Estimated by a model fitted to DFT

Mo2N(001) [I4_1/amd] grown on FeAl3Si2(001) [Pbcn]
functional: ML-r2SCAN+rVV10
W_sep: 3.71 J/m2

TiRu(110) [Pm-3m] grown on RbHoSe2(10-14) [R-3m]
functional: ML-r2SCAN+rVV10
remark: this method failed a lab check: work of separation
W_sep: 1.43 J/m2

Immm V3B4(001) on Fm-3m NdTe(100)
functional: ML-r2SCAN+rVV10
W_sep: 2.23 J/m2

Pm-3m YbHg(100) on P4132 Nb3Al2C(100)
functional: ML-r2SCAN+rVV10
W_sep: 2.64 J/m2

LaMg(110) [Pm-3m] grown on TaN(10-10) [P-62m]
functional: ML-r2SCAN+rVV10
W_sep: 3.25 J/m2

ScGe(010) [Cmcm] grown on RbYS2(10-14) [R-3m]
functional: ML-r2SCAN+rVV10
remark: this method failed a lab check: work of separation
W_sep: 0.94 J/m2

NbC(100) [Fm-3m] grown on KBr(110) [Fm-3m]
functional: ML-r2SCAN+rVV10
remark: this method failed a lab check: work of separation
W_sep: 0.43 J/m2

Hf3AlN(010) [Cmcm] grown on Y3Ge5(010) [Fdd2]
functional: ML-r2SCAN+rVV10
W_sep: 2.92 J/m2

Pm-3m ZrRu(100) on P42/mmc PtS(001)
functional: ML-r2SCAN+rVV10
remark: this method failed a lab check: work of separation
W_sep: 4.05 J/m2

NiAl(110)–PbWO4(101) (scheelite structure) interface
functional: ML-r2SCAN+rVV10
remark: this method failed a lab check: a work of adhesion's change between two substrates
W_sep: 0.7 J/m2

YI3(0001) [R-3] grown on Ba4Sb2O(001) [I4/mmm]
functional: ML-r2SCAN+rVV10
W_sep: 0.23 J/m2

P6/mmm YSi2(10-11) on P63/mmc Ta3AlC2(0001)
functional: ML-r2SCAN+rVV10
W_sep: 3.83 J/m2